Surrogate-model predictions

## C [Fd-3m], S on C's site next to Sb on C's site
surrogate HSE06 results
E_b (positive means attraction) for neutral pair from neutral constituents: 2.86 eV